ML-r²SCAN with hybrid band edges gives the InGaAs2/a-Si0.6Al0.4O1.8 interface (remark: a learned potential made the glass; this method failed a lab check) a conduction band offset (barrier for electrons) of 4.37 eV.
ML-r²SCAN with hybrid band edges gives the monolayer WS2/a-Zr0.6Si0.4O1.22N0.52 interface (remark: a learned potential made the glass; this method failed a lab check) a conduction band offset (barrier for electrons) of 1.22 eV.
ML-r²SCAN with hybrid band edges predicts that the monolayer MoS2/a-Zr0.7Lu0.3O1.85 interface (remark: a learned potential made the glass; this method failed a lab check) has a conduction band offset (barrier for electrons) of 2.40 eV.
ML-r²SCAN with hybrid band edges gives the monolayer WSe2/a-InTaO4 interface (remark: a learned potential made the glass; this method failed a lab check) a conduction band offset (barrier for electrons) of -0.13 eV.
ML-r²SCAN with hybrid band edges gives amorphous Sc0.5Si0.5O1.27N0.32 on GaN (remark: a learned potential made the glass; this method failed a lab check) a conduction band offset (barrier for electrons) of 2.48 eV.
ML-r²SCAN with hybrid band edges predicts that the monolayer MoSe2/a-Ca0.9Mg0.1O interface (remark: a learned potential made the glass; this method failed a lab check) has a conduction band offset (barrier for electrons) of 2.77 eV.
ML-r²SCAN with hybrid band edges gives the 4H-SiC/a-Mg0.7Y0.3O1.15 interface (remark: a learned potential made the glass; this method failed a lab check) a conduction band offset (barrier for electrons) of -0.06 eV.
ML-r²SCAN with hybrid band edges gives amorphous Sm0.9Ti0.1O0.94N0.4 on monolayer WSe2 (remark: a learned potential made the glass; this method failed a lab check; 4f levels left out) a conduction band offset (barrier for electrons) of 2.10 eV.
ML-r²SCAN with hybrid band edges predicts that the InSb/a-Al0.5Zn0.5O0.76N0.33 interface (remark: a learned potential made the glass; this method failed a lab check) has a conduction band offset (barrier for electrons) of 1.89 eV.
ML-r²SCAN with hybrid band edges gives the InAlAs2/a-Si0.7Zr0.3O2 interface (remark: a learned potential made the glass; this method failed a lab check) a conduction band offset (barrier for electrons) of 2.64 eV.
ML-r²SCAN with hybrid band edges gives the GaN/a-B0.7In0.3O0.91N0.39 interface (remark: a learned potential made the glass; this method failed a lab check) a conduction band offset (barrier for electrons) of 1.19 eV.
ML-r²SCAN with hybrid band edges predicts that amorphous Al0.8B0.2O1.5 on 4H-SiC (remark: a learned potential made the glass; this method failed a lab check) has a conduction band offset (barrier for electrons) of 1.31 eV.
ML-r²SCAN with hybrid band edges gives amorphous Lu0.6B0.4O1.5 on GaN (remark: a learned potential made the glass; this method failed a lab check) a conduction band offset (barrier for electrons) of 2.47 eV.
ML-r²SCAN with hybrid band edges gives the GaAs/a-Lu0.6Y0.4O0.91P0.39 interface (remark: a learned potential made the glass; this method failed a lab check) a conduction band offset (barrier for electrons) of 1.38 eV.
ML-r²SCAN with hybrid band edges predicts that amorphous Ta0.9Sr0.1O1.71P0.43 on InP (remark: a learned potential made the glass; this method failed a lab check) has a conduction band offset (barrier for electrons) of 1.76 eV.
ML-r²SCAN with hybrid band edges predicts that the 4H-SiC/a-Al0.5In0.5O0.91N0.39 interface (remark: a learned potential made the glass; this method failed a lab check) has a conduction band offset (barrier for electrons) of -1.53 eV.
ML-r²SCAN with hybrid band edges predicts that the InAlAs2/a-B0.8Al0.2O1.5 interface (remark: a learned potential made the glass; this method failed a lab check) has a conduction band offset (barrier for electrons) of 3.65 eV.
ML-r²SCAN with hybrid band edges predicts that the 4H-SiC/a-Al0.9Sn0.1O1.45 interface (remark: a learned potential made the glass; this method failed a lab check) has a conduction band offset (barrier for electrons) of 0.05 eV.
ML-r²SCAN with hybrid band edges predicts that the monolayer MoSe2/a-AlNbO4 interface (remark: a learned potential made the glass; this method failed a lab check) has a conduction band offset (barrier for electrons) of 0.51 eV.
ML-r²SCAN with hybrid band edges predicts that amorphous Zr0.9Si0.1O1.22N0.52 on 4H-SiC (remark: a learned potential made the glass; this method failed a lab check) has a conduction band offset (barrier for electrons) of -0.14 eV.
ML-r²SCAN with hybrid band edges predicts that the Si/a-Ho0.7Mg0.3O1.35 interface (remark: a learned potential made the glass; this method failed a lab check; 4f levels left out) has a conduction band offset (barrier for electrons) of 1.59 eV.
ML-r²SCAN with hybrid band edges gives the 4H-SiC/a-Ga0.7La0.3O1.5 interface (remark: a learned potential made the glass; this method failed a lab check) a conduction band offset (barrier for electrons) of -0.32 eV.
ML-r²SCAN with hybrid band edges gives amorphous Sc0.9Sn0.1O1.55 on GaN (remark: a learned potential made the glass; this method failed a lab check) a conduction band offset (barrier for electrons) of 1.30 eV.
ML-r²SCAN with hybrid band edges predicts that the SiGe3/a-Ga0.8Sr0.2O1.2N0.13 interface (remark: a learned potential made the glass; this method failed a lab check) has a conduction band offset (barrier for electrons) of 0.48 eV.
ML-r²SCAN with hybrid band edges predicts that the Si/a-Y0.7La0.3O1.09P0.27 interface (remark: a learned potential made the glass; this method failed a lab check) has a conduction band offset (barrier for electrons) of 1.40 eV.
ML-r²SCAN with hybrid band edges predicts that the GaN/a-Zr0.7Ti0.3O1.71N0.19 interface (remark: a learned potential made the glass; this method failed a lab check) has a conduction band offset (barrier for electrons) of 0.77 eV.
ML-r²SCAN with hybrid band edges gives the GaAs/a-Sc0.9Nb0.1O1.6 interface (remark: a learned potential made the glass; this method failed a lab check) a conduction band offset (barrier for electrons) of 1.68 eV.
ML-r²SCAN with hybrid band edges gives the GaN/a-Ge0.6Al0.4O1.8 interface (remark: a learned potential made the glass; this method failed a lab check) a conduction band offset (barrier for electrons) of 1.61 eV.
ML-r²SCAN with hybrid band edges gives amorphous Ta0.9Zr0.1O2.45 on Si (remark: a learned potential made the glass; this method failed a lab check) a conduction band offset (barrier for electrons) of 0.65 eV.
ML-r²SCAN with hybrid band edges predicts that the InP/a-Si0.7Ti0.3O2 interface (remark: a learned potential made the glass; this method failed a lab check) has a conduction band offset (barrier for electrons) of 2.60 eV.
ML-r²SCAN with hybrid band edges predicts that the monolayer WS2/a-HfZnO3 interface (remark: a learned potential made the glass; this method failed a lab check) has a conduction band offset (barrier for electrons) of 1.46 eV.
ML-r²SCAN with hybrid band edges gives the GaSb/a-Hf0.7Al0.3O1.85 interface (remark: a learned potential made the glass; this method failed a lab check) a conduction band offset (barrier for electrons) of 2.44 eV.